Zr2SnO5 [P2_1/c, no. 14], at 300 kelvin by ML-r²SCAN → monoisotopic lattice thermal conductivity 2.98 W m⁻¹ K⁻¹
Cu2ZnSiS2Se2 [Fmm2, no. 42] by ML-r²SCAN → κL (avg., isotopically pure, 300 K, r2SCAN-BTE) 6.2 W m⁻¹ K⁻¹